# Estimates from a network trained on simulations for known or invented materials (not calculations)

crystal	symmetry	theory	result
YMgZr₂	Pmm2	ML-r2SCAN	states at the Fermi level 0.91 per eV per atom
Sr2YTaO6	I4/m	ML-r2SCAN	widest phonon gap 137 cm-1
ZnGe(PO4)2	C2/m	ML-r2SCAN	Poisson ratio 0.203
ordered Sn₀.₉₃₇₅Si₀.₀₆₂₅S₂	R3̄m	ML-DD-r²SCANH with spin-orbit coupling	excess of the least direct gap over the band gap by DD-r2SCANH 0.044 eV
Cs₃LaF₆	P2₁/c	ML-DD-r²SCANH with spin-orbit coupling	excess of the least direct gap over the band gap by DD-r2SCANH 0.013 eV
Ti₆As₂O	C2/m	ML-r2SCAN	elastic constant (C66) 110.3 GPa
La2Ni4GeP3	P4mm	ML-r2SCAN	interband ε2 (0.5 eV) 42.8
Ba₃LiDyW₂O₁₆	P1̄	ML-r2SCAN	hydrostatic bulk modulus 56 GPa